Estimates for ideal, clean interfaces

[surrogate r2SCAN+rVV10] Au(111) on TiAl-ended Ti3AlC(111) (antiperovskite structure) (remark: this method has passed no lab check, and failed one on pairs that react): work of separation (WoS) = 3.47 J/m²
[surrogate r2SCAN+rVV10] film of Im3̄m Cs(110) on R3̄c GaF₃(101̄4) (remark: this method failed a lab check: work of separation): work of interfacial separation = 1.38 J/m²
[surrogate r2SCAN+rVV10] Pm-3m Ni3Si(111) on Pm-3m BaMoO3(111): work of interfacial separation = 3.05 J/m²
[surrogate r2SCAN+rVV10] P-6m2 TaN(11-20) on P63/mmc MoSe2(0001) (remark: this method failed a lab check: work of separation): work of interfacial separation = 1.21 J/m²
[surrogate r2SCAN+rVV10] Pm-3m BaSnO3(100) on I-4 ZnIn2Se4(100): work of interfacial separation = 0.33 J/m²
[surrogate r2SCAN+rVV10] film of Fm3̄m ThSe(100) on P3̄m1 TiSe₂(0001): work of interfacial separation = 1.49 J/m²
[surrogate r2SCAN+rVV10] film of I4/m Ga₂Te₅(100) on R3̄m KYS₂(0001): work of interfacial separation = 0.29 J/m²
[surrogate r2SCAN+rVV10] film of P2₁/c Co₂Al₉(001) on Pm3̄m ErMg(100): work of interfacial separation = 2.98 J/m²
[surrogate r2SCAN+rVV10] film of I222 Ag₂BaSnS₄(010) on R3̄m TlSbTe₂(011̄2): work of interfacial separation = 0.48 J/m²
[surrogate r2SCAN+rVV10] film of R3̄m Ti₈C₅(011̄2) on P4/nmm SrTiN₂(001) (remark: this method failed a lab check: work of separation): work of interfacial separation = 0.9 J/m²
[surrogate r2SCAN+rVV10] film of P6₃mc GaN(101̄0) on 4H SiC(0001)A: work of interfacial separation = 3.83 J/m²
[surrogate r2SCAN+rVV10] film of Pnma Ba₃GeO(010) on I4/mmm BaO₂(001): work of interfacial separation = 0.75 J/m²
[surrogate r2SCAN+rVV10] Mo(110) on a KBr(001) (rock salt structure) substrate (remark: this method failed a lab check: a work of adhesion's change between two substrates): work of separation (WoS) = 0.52 J/m²
[surrogate r2SCAN+rVV10] Pt(001) on a Ga₂O₃(0001) (corundum structure) substrate (remark: this method failed a lab check: a work of adhesion's change between two substrates): work of separation (WoS) = 1.34 J/m²
[surrogate r2SCAN+rVV10] film of Im3̄m Nb(110) on F4̄3m BeSe(110) (remark: this method failed a lab check: work of separation): work of interfacial separation = 1.77 J/m²
[surrogate r2SCAN+rVV10] Pm-3m PdCu3(110) on Fd-3m C(100) (remark: this method failed a lab check: work of separation): work of interfacial separation = 2.7 J/m²
[surrogate r2SCAN+rVV10] film of R3̄m TlErS₂(0001) on Pnma BaCu₂S₂(101): work of interfacial separation = 0.59 J/m²
[surrogate r2SCAN+rVV10] film of P6₃/mmc K₃Sb(0001) on I4/m Ba₂CaWO₆(101): work of interfacial separation = 1.21 J/m²
[surrogate r2SCAN+rVV10] film of Fm3̄m Au(110) on P6₃/mmc MgMoN₂(0001) (remark: this method failed a lab check: work of separation): work of interfacial separation = 2.37 J/m²
[surrogate r2SCAN+rVV10] film of P4/nmm HfSiS(001) on R3̄m Bi₂Te₂S(0001) (remark: this method failed a lab check: work of separation): work of interfacial separation = 0.34 J/m²
[surrogate r2SCAN+rVV10] film of Cmcm Fe₃Al₂Si₄(010) on P3̄m1 TiTe₂(0001): work of interfacial separation = 1.12 J/m²
[surrogate r2SCAN+rVV10] film of Im3̄m K(110) on R3̄m Sb(011̄5): work of interfacial separation = 1.01 J/m²
[surrogate r2SCAN+rVV10] film of I4̄2m Cu₂HgSiTe₄(110) on Fm3̄m BaF₂(110): work of interfacial separation = 0.37 J/m²
[surrogate r2SCAN+rVV10] Ni(001) on a WSi₂(101) (molybdenum disilicide structure) substrate (remark: this method has passed no lab check, and failed one on pairs that react): work of separation (WoS) = 4.45 J/m²